Estimated by a model fitted to DFT

ML-predicted hybrid DFT (HSE06) run on MgO, vacancy-vacancy pair (V_Mg–V_Mg) (remark: shallow levels aren't counted) finished: transition level ε(+/0) measured from the VBM = 0.08 eV
ML-estimated hybrid DFT (HSE06) run on zinc-blende ZnSe in F-43m, N on Se's site next to interstitial Cr finished: complex binding energy for EF at the VBM (energy released on pairing) = 1.43 eV
ML-hybrid DFT (HSE06) run on β-Ga2O3 in C2/m, lanthanum-silicon pair (La_Ga–Si_Ga) (remark: shallow levels aren't counted) finished: transition level ε(2+/+) measured from the VBM = 0.33 eV
estimated DFT (r2SCAN) run on diamond-cubic C in No. 227, vacancy-assisted diffusion of substitutional manganese on carbon sites, q=0 finished: migration barrier = 7.46 eV